Calculated results with some random noise added

{"compound": "monoclinic HfO2", "system": "Ba_Hf-Ta_Hf complex", "method": "approximate HSE06", "remark": "the host may rearrange around Ba_Hf–Ta_Hf(+2); a lower state of Ba_Hf–Ta_Hf(+2) may be missing; the host may rearrange around Ba_Hf(+1); a lower state of Ba_Hf(+1) may be missing", "pair binding energy (Ba_Hf(+1) + Ta_Hf(+1) → Ba_Hf–Ta_Hf(+2)) [eV]": 0.26}
{"compound": "4H-SiC", "space_group": "P63mc", "system": "1NN complex of substitutional Mg on the Si site with one Mg atom in place of a host Si atom", "method": "approximate HSE06", "remark": "Mg_Si–Mg_Si(-4) may not be converged; Mg_Si–Mg_Si can rearrange into a lower defect", "binding energy of the pair in charge state -4 [eV]": -2.16}
{"compound": "θ-Al2O3", "system": "interstitially diffusing Ga with charge +3", "method": "approximate HSE06", "long-range migration barrier (along [0 1 0]) [eV]": 1.14}